compound & symmetry & theory & plasmonic figure of merit −ε′/ε″ at 633 nm \\
\hline
MnCr4Ta5 & P4/mmm & ML-r²SCAN & 0.0 \\
FeAg8 & C2/m & ML-r²SCAN & 1.6 \\
AuCuZn3ZrSr & P6_3/mmc & ML-r²SCAN & 0.1 \\
Y2RuZn3 & Fmmm & ML-r²SCAN & 0.3 \\